{"compound": "trigonal V2ScK2CsO8", "space_group": "P-3m1, #164", "method": "ML-hybrid DFT (HSE06)", "estimated band gap [eV]": 4.70}
{"compound": "orthorhombic SnTe8Pd4Pb", "space_group": "Pnnm, #58", "method": "ML-optB86b-vdW", "formation energy [eV per atom]": -0.30}
{"compound": "monoclinic BaTeSe", "space_group": "Cc, #9", "method": "ML-r²SCAN+rVV10", "hole mass [m_e]": 0.88}
{"compound": "La0.8Zr0.2O1.16N0.29/AlGaAs2 insulator-semiconductor interface", "method": "ML-r²SCAN with hybrid band edges", "remark": "a learned potential made the glass; this method failed a lab check", "electron barrier [eV]": 0.90}
{"compound": "In0.375Ga0.625As0.375Sb0.625/Hg0.4375Zn0.5625Se0.125Te0.875 heterojunction grown on AlAs(110)", "method": "ML-HSE06 + spin-orbit coupling", "remark": "this method failed a lab check", "electron barrier from the first layer into the second [eV]": 0.03}
{"compound": "fcc elemental silver", "system": "Zn in dilute solid solution", "method": "ML-DFT (r2SCAN)", "heat of solution from its element [eV]": -0.06}
{"compound": "Pd2Ge on InGaP2(110)", "method": "ML-DFT (r2SCAN)", "interface energy [J/m²]": 0.74}
{"compound": "tetragonal Sc5As2Se", "space_group": "P4/nmm, #129", "method": "ML-DFT (r2SCAN)", "plasma frequency [eV]": 2.55}
{"compound": "BaHI (001)/InSe (0001) [P-6m2] interface", "method": "ML-r²SCAN+rVV10 with HSE06 band edges", "valence offset (film less substrate) [eV]": -0.51}
{"compound": "amorphous silicon boron zirconium oxide (B/(Si+B+Zr) = 0.15, Zr/(Si+B+Zr) = 0.07)", "method": "ML-r²SCAN with HSE06's shift", "remark": "a learned potential made the glass; this method failed a lab check", "estimated Tauc gap [eV]": 6.41}
{"compound": "GaAs/Si0.875Ge0.0625Sn0.0625 on GaAs(001)", "method": "ML-HSE06 + spin-orbit coupling", "remark": "this method failed a lab check", "hole barrier from the first layer into the second [eV]": -0.04}
{"compound": "Cs2CuVS4", "space_group": "Fddd", "method": "ML-DFT (r2SCAN)", "electronic permittivity by r2SCAN": 4.41}
{"compound": "Ir with Te in solid solution (600 K)", "method": "ML-DFT (r2SCAN)", "free energy of segregation to grain boundaries [eV]": -1.33}
{"compound": "InAs/In0.625Al0.375As on InP(001)", "method": "ML-HSE06 + spin-orbit coupling", "remark": "this method failed a lab check", "hole barrier from the first layer into the second [eV]": 0.31}
{"compound": "hexagonal CoNa6S4", "space_group": "P63mc, #186", "method": "ML-DFT (r2SCAN)", "estimated band gap [eV]": 1.69}
{"compound": "SiO2/HfO2 (amorphous, oxide dipole layer with Nb/V = 75/25)", "method": "ML-DFT (r2SCAN)", "remark": "a learned potential made the glass; this method failed a lab check; the HfO2 is largely crystalline", "threshold shift [V]": -0.276}
{"compound": "a-ZrMgSiOx (Zr:Mg:Si = 54:38:8)", "method": "ML-DFT (r2SCAN)", "remark": "a learned potential made the glass", "static dielectric constant": 17.5}
{"compound": "hexagonal GaCdNaF6", "space_group": "P6322, #182", "method": "ML-r²SCAN+rVV10", "shear modulus [GPa]": 26.2}
{"compound": "rhombohedral Sc5Se2Te6", "space_group": "R32, #155", "method": "ML-r²SCAN+rVV10", "bulk modulus [GPa]": 38.2}
{"compound": "Tc4CN", "space_group": "P-6m2", "system": "(0001) surface", "method": "ML-DFT (r2SCAN)", "surface energy [J/m²]": 1.86}
{"compound": "BiGaO3 (100)/CuAlSe2 (101) interface", "method": "ML-r²SCAN+rVV10 with HSE06 band edges", "valence offset (film less substrate) [eV]": -1.89}
{"compound": "amorphous Ta67Cu33 oxide", "method": "ML-r²SCAN with HSE06's shift", "remark": "a learned potential made the glass; this method failed a lab check", "estimated Tauc gap [eV]": 4.30}
{"compound": "monoclinic MgLiCsH4", "space_group": "Pm, #6", "method": "ML-DFT (r2SCAN)", "estimated band gap [eV]": 3.77}
{"compound": "tetragonal PtRu2Nb", "space_group": "P4/mmm, #123", "method": "ML-hybrid DFT (HSE06)", "estimated band gap [eV]": 0.00}
{"compound": "monoclinic HgRbBrF2", "space_group": "P21/m, #11", "method": "ML-r²SCAN+rVV10", "hole mass [m_e]": 2.96}
{"compound": "rhombohedral Mg2BrCl3", "space_group": "R-3m, #166", "system": "Te dopant on a Br site (TeBr)", "method": "ML-r²SCAN+rVV10 with HSE06 band edges", "remark": "further charges may be stable", "transition level above valence band (0/-1) [eV]": 2.86}
{"compound": "Fm-3m Ni(111) on P63mc AlN(11-20)", "method": "ML-r²SCAN+rVV10 with HSE06 band edges", "remark": "this method failed a lab check", "electron barrier [eV]": 2.97}
{"compound": "monoclinic In2Te3 (diindium tritelluride)", "space_group": "Cc, #9", "system": "Te self-interstitial (Te_i)", "method": "ML-r²SCAN with HSE06 band edges", "remark": "further charges may be stable", "transition level above valence band (+1/0) [eV]": 0.27}
{"compound": "monoclinic Zn2SeS", "space_group": "Cm, #8", "system": "at 300 K", "method": "ML-r²SCAN+rVV10", "isotopically pure lattice thermal conductivity [W/(m K)]": 17.3}
{"compound": "β-Ga0.5Al1.5O3/β-AlGaO3 heterojunction grown on β-Ga2O3(010)", "method": "an ML model of a dielectric-dependent hybrid + spin-orbit coupling", "remark": "this method failed a lab check", "hole barrier from the first layer into the second [eV]": -0.12}
{"compound": "Co with Ru in solid solution (650 K)", "method": "ML-DFT (r2SCAN)", "free energy of segregation to grain boundaries [eV]": -0.23}
{"compound": "triclinic SnKCsSe3", "space_group": "P-1, #2", "method": "ML-hybrid DFT (HSE06)", "estimated band gap [eV]": 2.65}